Approximate values from a learned model for real and hypothetical materials (not calculations)

Within ML-r2SCAN, monoclinic Al₄LaC₃N [Cm] is found to have a predicted VBM–CBM gap of 0.66 eV.